# Properties predicted by machine learning

* MoO3 bilayer: ML-r2SCAN+rVV10 (remark: this method failed a lab check) energy per unit area required to separate the layers 0.381 J/m2
* bilayer CrPO3: ML-r2SCAN+rVV10 (remark: this method failed a lab check) energy per unit area required to separate the layers 0.328 J/m2
* CoPdSe4 bilayer: ML-r2SCAN+rVV10 (remark: this method failed a lab check) energy per unit area required to separate the layers 0.651 J/m2
* ThSe3 bilayer: ML-r2SCAN+rVV10 (remark: this method failed a lab check) energy per unit area required to separate the layers 0.277 J/m2
* SeAs2 bilayer: ML-r2SCAN+rVV10 (remark: this method failed a lab check) energy per unit area required to separate the layers 0.313 J/m2
* YOCl bilayer: ML-r2SCAN+rVV10 (remark: this method failed a lab check) energy per unit area required to separate the layers 0.266 J/m2
* Ta2PtSe6 bilayer: ML-r2SCAN+rVV10 (remark: this method failed a lab check) energy per unit area required to separate the layers 0.343 J/m2
* V3RhSe8 bilayer: ML-r2SCAN+rVV10 (remark: this method failed a lab check) energy per unit area required to separate the layers 0.374 J/m2
* NaPH2O2 bilayer: ML-r2SCAN+rVV10 (remark: this method failed a lab check) energy per unit area required to separate the layers 0.175 J/m2
* HfTe2 bilayer: ML-r2SCAN+rVV10 (remark: this method failed a lab check) energy per unit area required to separate the layers 0.310 J/m2
* SnBi2Se4 bilayer: ML-r2SCAN+rVV10 (remark: this method failed a lab check) energy per unit area required to separate the layers 0.297 J/m2
* bilayer NbTe2F2: ML-r2SCAN+rVV10 (remark: this method failed a lab check) energy per unit area required to separate the layers 0.300 J/m2
* SnSb2Te4 bilayer: ML-r2SCAN+rVV10 (remark: this method failed a lab check) energy per unit area required to separate the layers 0.326 J/m2
* PdSeS bilayer: ML-r2SCAN+rVV10 (remark: this method failed a lab check) energy per unit area required to separate the layers 0.413 J/m2
* CaBi2O4 bilayer: ML-r2SCAN+rVV10 (remark: this method failed a lab check) energy per unit area required to separate the layers 0.364 J/m2
* SnAs2S6 bilayer: ML-r2SCAN+rVV10 (remark: this method failed a lab check) energy per unit area required to separate the layers 0.250 J/m2